Surrogate-model predictions

With ML-predicted r2SCAN+rVV10, we obtain for Cmc21 Rb2S3(110) on P21/m PbTi3O7(001) a work of separation of 0.7 J/m². Calculations on the CdZnTe2(001) [P-4m2] [zincblende (100)]/CsBr(110) [Pm-3m] interface with ML-predicted r2SCAN+rVV10 yield a work of separation of 0.4 J/m². Calculations on the Ta(110) [Im-3m]/SrRuO3(010) [Pnma] interface with ML-predicted r2SCAN+rVV10 yield a work of separation of 5.6 J/m². Calculations on the HgI2(001) [P4_2/nmc]/Tl2PtCl6(100) [Fm-3m] interface with ML-predicted r2SCAN+rVV10 yield a work of separation of 0.1 J/m². Calculations on the YSi2(10-10) [P6/mmm]/Cu(111) [Fm-3m] interface with ML-predicted r2SCAN+rVV10 yield a work of separation of 2.5 J/m². Calculations on the Co2Al9(001) [P2_1/c]/ErMg(110) [Pm-3m] interface with ML-predicted r2SCAN+rVV10 yield a work of separation of 2.7 J/m². With ML-predicted r2SCAN+rVV10, we obtain for the Nb4AlC3(0001) [P6_3/mmc]/Y6WO12(11-20) [R-3] interface (remark: this method failed a lab check: work of separation) a work of separation of 1.4 J/m². Calculations on the GeTe(11-20) [R3m]/ZnGeP2(110) [I-42d] interface with ML-predicted r2SCAN+rVV10 yield a work of separation of 0.7 J/m².